Output of a DFT surrogate for materials that may not exist (not calculations)

Q: What does ML-r2SCAN give for amorphous silicon boron titanium oxide (B/(Si+B+Ti) = 0.16, Ti/(Si+B+Ti) = 0.06) (remark: a learned potential made the glass)?
A: The static dielectric constant is 3.9.

Task: estimate the ML-r2SCAN result for a-In-Zn-O (cation ratio In:Zn = 53:47) (remark: a learned potential made the glass).
Answer: static dielectric constant 15